Estimates, from a fitted model

For each compound: ML-estimated thermal conductivity κ [W/(m K)]; ML-estimated Young's modulus [GPa]; ML-estimated enthalpy of formation [eV/atom]; ML-estimated average atomic volume [Å³]; ML-estimated highest phonon frequency [meV]
Rb3TlI6 (P21/c) 0.33 12 -1.19 47 15.9
Mg2Ge0.1Si0.9 4.7 110 -0.24 21 35.5
MgGe2 11 67 -0.12 21 33.3
BiKSeO 0.9 49 -1.13 24 59.5
Bi2SeS2 1.0 55 -0.32 26 29.5
Rb2CsI3 (Pnma, no. 62) 0.79 14 -1.74 49 10.6
Sn0.3Ge0.7 7.8 90 0.03 26 34.0
Pt2AgAlS4 2.3 70 -0.63 19.1 56.8
InCaF5 2.7 71 -3.36 14.7 69.5
VCrSe3 2.5 90 -0.82 19.1 38.3
Mn4FeF10 3.3 80 -2.85 12.7 62.3
NdLiO2 2.5 140 -3.11 12.9 68.5
Cu3NbS3.35Se0.65 2.8 66 -0.69 21 53.8
Cs3Bi2I6Br0.3Cl2.7 0.19 18 -1.19 42 27.2
Y2SnS5 1.5 90 -1.67 21 44.5
MgHgTe2Pt2S4 1.8 58 -0.55 22 42.4
BiMgYb (F-43m, no. 216) 1.9 59 -0.69 29 25.5
Ba3B3InS9 1.0 42 -1.34 24 116
Zn5In2S8 4.6 68 -0.92 22 44.1
Re2Sr2As3HO13 1.8 68 -1.93 14.5 160
Gd2.91Pb0.09Fe5O12 4.2 180 -2.52 12.1 90.8
IrCu 50 260 0.07 13.1 28.1
CaP2 2.9 80 -0.87 21 55.2
CoLuNa2F8 1.8 66 -3.19 12.8 71.6